Learned estimates of DFT results for possibly hypothetical materials (not calculations)

Q: What does ML-r2SCAN+rVV10 give for amorphous Ge24Te37S39 (remark: a learned potential made the glass)?
A: The formation energy per atom is -0.12 eV/atom.

Q: What does ML-DFT (r2SCAN) give for a-Ti$_{54}$Ta$_{23}$Zr$_{23}$ (remark: a learned potential made the glass)?
A: The formation energy per atom is 0.16 eV/atom.

Q: What does ML-r2SCAN+rVV10 give for melt-quenched amorphous C$_{56}$Ba$_{28}$H$_{16}$ (mass density 2.452 g cm⁻³) (remark: a learned potential made the glass)?
A: The formation energy per atom is -0.32 eV/atom.

Task: estimate the ML-r2SCAN+rVV10 result for melt-quenched amorphous Sb$_{13}$Hf$_{80}$Se$_{7}$ (remark: a learned potential made the glass).
Answer: formation energy per atom -0.28 eV/atom

Task: estimate the ML-r2SCAN+rVV10 result for melt-quenched amorphous 75ZnO-13WO$_{3}$-12GeO$_{2}$ (mol%) (remark: a learned potential made the glass).
Answer: formation energy per atom -1.75 eV/atom

Q: What does ML-DFT (r2SCAN) give for a-Co$_{78}$Au$_{13}$P$_{9}$ (remark: a learned potential made the glass)?
A: The formation energy per atom is 0.06 eV/atom.

Q: What does ML-r2SCAN+rVV10 give for melt-quenched amorphous 22B$_{2}$O$_{3}$-41.5SiO$_{2}$-36.6ZrO$_{2}$ (mol%) (remark: a learned potential made the glass)?
A: The formation energy per atom is -3.00 eV/atom.

Task: estimate the ML-r2SCAN+rVV10 result for melt-quenched amorphous In$_{0.81}$P$_{0.19}$O$_{1.542}$N$_{0.098}$ (remark: a learned potential made the glass).
Answer: formation energy per atom -1.91 eV/atom

Q: What does ML-r2SCAN+rVV10 give for melt-quenched amorphous As$_{27}$Ge$_{16}$Te$_{23}$S$_{34}$ (remark: a learned potential made the glass)?
A: The formation energy per atom is -0.06 eV/atom.

Task: estimate the ML-r2SCAN+rVV10 result for amorphous Hf44Zr34Nb12Al10 oxide (remark: a learned potential made the glass).
Answer: formation energy per atom -3.54 eV/atom

Task: estimate the ML-r2SCAN+rVV10 result for amorphous Hf78Ta12Sc10 oxide (remark: a learned potential made the glass).
Answer: formation energy per atom -3.66 eV/atom

Q: What does ML-r2SCAN+rVV10 give for amorphous Si67Sr15B11Al7 oxide (remark: a learned potential made the glass)?
A: The formation energy per atom is -3.01 eV/atom.

Task: estimate the ML-r2SCAN+rVV10 result for melt-quenched amorphous 90.1SiO$_{2}$-9.9Nb$_{2}$O$_{5}$ (mol%) (remark: a learned potential made the glass).
Answer: formation energy per atom -2.94 eV/atom

Task: estimate the ML-r2SCAN+rVV10 result for melt-quenched amorphous 52.3ZnO-31.4SnO$_{2}$-10.5Al$_{2}$O$_{3}$-5.8Ga$_{2}$O$_{3}$ (mol%) (remark: a learned potential made the glass).
Answer: formation energy per atom -1.98 eV/atom

Q: What does ML-r2SCAN+rVV10 give for melt-quenched amorphous 91Ta$_{2}$O$_{5}$-9Al$_{2}$O$_{3}$ (mol%) (remark: a learned potential made the glass)?
A: The formation energy per atom is -3.04 eV/atom.

Q: What does ML-r2SCAN+rVV10 give for melt-quenched amorphous 84.2ZnO-9.3In$_{2}$O$_{3}$-6.6HfO$_{2}$ (mol%) (remark: a learned potential made the glass)?
A: The formation energy per atom is -1.77 eV/atom.

Q: What does ML-r2SCAN+rVV10 give for amorphous Ta55Ti25Te12Nb8 oxide (remark: a learned potential made the glass)?
A: The formation energy per atom is -2.87 eV/atom.

Task: estimate the ML-r2SCAN+rVV10 result for amorphous Zn82W15Cu3 oxide (remark: a learned potential made the glass).
Answer: formation energy per atom -1.73 eV/atom

Task: estimate the ML-DFT (r2SCAN) result for a-Al$_{57}$W$_{28}$Zr$_{15}$ (remark: a learned potential made the glass).
Answer: formation energy per atom -0.03 eV/atom

Task: estimate the ML-r2SCAN+rVV10 result for a-Co$_{9}$Mg$_{91}$ (remark: a learned potential made the glass).
Answer: formation energy per atom 0.07 eV/atom

Task: estimate the ML-r2SCAN+rVV10 result for melt-quenched amorphous Si$_{31}$Sb$_{24}$Se$_{45}$ (remark: a learned potential made the glass).
Answer: formation energy per atom -0.18 eV/atom

Q: What does ML-r2SCAN+rVV10 give for amorphous Pb43Nb29P28 oxide (remark: a learned potential made the glass)?
A: The formation energy per atom is -2.32 eV/atom.

Q: What does ML-r2SCAN+rVV10 give for melt-quenched amorphous 82ZrO$_{2}$·18HfO$_{2}$ (remark: a learned potential made the glass)?
A: The formation energy per atom is -3.68 eV/atom.

Q: What does ML-r2SCAN+rVV10 give for melt-quenched amorphous 50.3SiO$_{2}$-19.8P$_{2}$O$_{5}$-29.9TiO$_{2}$ (mol%) (remark: a learned potential made the glass)?
A: The formation energy per atom is -2.82 eV/atom.

Task: estimate the ML-r2SCAN+rVV10 result for melt-quenched amorphous 46Bi$_{2}$O$_{3}$-40B$_{2}$O$_{3}$-14P$_{2}$O$_{5}$ (mol%) (remark: a learned potential made the glass).
Answer: formation energy per atom -1.97 eV/atom

Q: What does ML-r2SCAN+rVV10 give for melt-quenched amorphous 71ZrO$_{2}$-20.6Ta$_{2}$O$_{5}$-8.4Nb$_{2}$O$_{5}$ (mol%) (remark: a learned potential made the glass)?
A: The formation energy per atom is -3.34 eV/atom.

Task: estimate the ML-r2SCAN+rVV10 result for amorphous Sb38Te29Se33 (remark: a learned potential made the glass).
Answer: formation energy per atom -0.10 eV/atom

Task: estimate the ML-r2SCAN+rVV10 result for melt-quenched amorphous Si$_{0.88}$La$_{0.08}$B$_{0.04}$O$_{0.614}$N$_{0.884}$ (remark: a learned potential made the glass).
Answer: formation energy per atom -1.82 eV/atom

Task: estimate the ML-r2SCAN+rVV10 result for amorphous Al75Fe25 oxynitride with 25% N (remark: a learned potential made the glass).
Answer: formation energy per atom -2.46 eV/atom

Q: What does ML-r2SCAN+rVV10 give for melt-quenched amorphous 57ZrO$_{2}$-38HfO$_{2}$-5BaO (mol%) (remark: a learned potential made the glass)?
A: The formation energy per atom is -3.68 eV/atom.

Task: estimate the ML-r2SCAN+rVV10 result for melt-quenched amorphous 35.7TiO$_{2}$-33.5WO$_{3}$-22.7SiO$_{2}$-8.1Ga$_{2}$O$_{3}$ (mol%) (remark: a learned potential made the glass).
Answer: formation energy per atom -2.63 eV/atom

Task: estimate the ML-DFT (r2SCAN) result for melt-quenched amorphous B$_{56}$Y$_{29}$Mo$_{15}$ (remark: a learned potential made the glass).
Answer: formation energy per atom -0.23 eV/atom